# Learned estimates of DFT results for materials that may not exist (not simulated directly)

We ran ML-r²SCAN on cubic Sr2InNbO6 [No. 225] and found that its electronic permittivity is 4.3.
When CaZrTi2O7 [P-1] is calculated with ML-HSE, the electronic permittivity is 4.6.
We ran ML-HSE on tetragonal K3B12SbP2 [No. 131] and found that its electronic permittivity is 6.8.
When InSiO3 [P-31m] is calculated with ML-r²SCAN, the electronic permittivity by r2SCAN is 3.5.